amorphous Zr78Si8Ti8La6 oxide | ML-r2SCAN+rVV10 (remark: a learned potential made the glass) | formation energy -3.60 eV/atom
Si₀.₅₅Ta₀.₃₇La₀.₀₈ glass (mass density 2.253 g cm⁻³) | ML-r2SCAN+rVV10 (remark: a learned potential made the glass) | formation energy -0.12 eV/atom
Te₀.₅₁Pb₀.₄₄Se₀.₀₅ glass | ML-r2SCAN+rVV10 (remark: a learned potential made the glass) | formation energy -0.23 eV/atom
amorphous Si69B17Sc14 oxide | ML-r2SCAN+rVV10 (remark: a learned potential made the glass) | formation energy -2.99 eV/atom
Sn₀.₆₆Hf₀.₁₄In₀.₁₃Si₀.₀₇O₁.₉₄ glass | ML-r2SCAN+rVV10 (remark: a learned potential made the glass) | formation energy -2.10 eV/atom
Ta₀.₈Si₀.₁₁Zr₀.₀₉Ox glass | ML-r2SCAN+rVV10 (remark: a learned potential made the glass) | formation energy -3.07 eV/atom
amorphous Te68Pb32 oxide | ML-r2SCAN+rVV10 (remark: a learned potential made the glass) | formation energy -1.16 eV/atom
amorphous Hf72Co22La6 oxide | ML-r2SCAN+rVV10 (remark: a learned potential made the glass) | formation energy -3.41 eV/atom
Si₀.₆₃Zn₀.₃₄Mo₀.₀₃ glass | ML-DFT (r2SCAN) (remark: a learned potential made the glass) | formation energy 0.25 eV/atom
Ge₀.₄₈In₀.₂₃S₀.₁₉Al₀.₁ glass | ML-r2SCAN+rVV10 (remark: a learned potential made the glass) | formation energy -0.21 eV/atom
amorphous Fe63Co25P7B5 | ML-DFT (r2SCAN) (remark: a learned potential made the glass) | formation energy 0.00 eV/atom
Ga₀.₄₁Ge₀.₃₅Si₀.₂₄ glass | ML-r2SCAN+rVV10 (remark: a learned potential made the glass) | formation energy 0.12 eV/atom
Ti₀.₆₇Nb₀.₃₃O₂.₁₇ glass | ML-r2SCAN+rVV10 (remark: a learned potential made the glass) | formation energy -3.13 eV/atom
amorphous In60As35Ga5 oxide | ML-r2SCAN+rVV10 (remark: a learned potential made the glass) | formation energy -1.79 eV/atom
In₀.₄₃Si₀.₄₁Hf₀.₁₆O₁.₇₈ glass | ML-r2SCAN+rVV10 (remark: a learned potential made the glass) | formation energy -2.61 eV/atom
Ti₀.₂₉Si₀.₂₆W₀.₂₄Fe₀.₂₁ glass | ML-DFT (r2SCAN) (remark: a learned potential made the glass) | formation energy -0.15 eV/atom
zinc tin oxide glass (Sn/(Zn+Sn) = 0.22) | ML-r2SCAN+rVV10 (remark: a learned potential made the glass) | formation energy -1.61 eV/atom
La₀.₅₄Zr₀.₃₂Al₀.₁₄O₁.₆₆ glass | ML-r2SCAN+rVV10 (remark: a learned potential made the glass) | formation energy -3.67 eV/atom
amorphous Co92Si8 oxide | ML-r2SCAN+rVV10 (remark: a learned potential made the glass) | formation energy -1.69 eV/atom
amorphous Pb60Te40 oxide | ML-r2SCAN+rVV10 (remark: a learned potential made the glass) | formation energy -1.21 eV/atom
Si₀.₉₅Pb₀.₀₅Ox glass | ML-r2SCAN+rVV10 (remark: a learned potential made the glass) | formation energy -2.93 eV/atom
amorphous In21Zr30Se49 | ML-r2SCAN+rVV10 (remark: a learned potential made the glass) | formation energy -0.87 eV/atom
SnHfZrOx glass (Sn:Hf:Zr = 85:13:2) | ML-r2SCAN+rVV10 (remark: a learned potential made the glass) | formation energy -2.02 eV/atom
Zn₀.₈₃Zr₀.₀₉Al₀.₀₈Ox glass | ML-r2SCAN+rVV10 (remark: a learned potential made the glass) | formation energy -1.95 eV/atom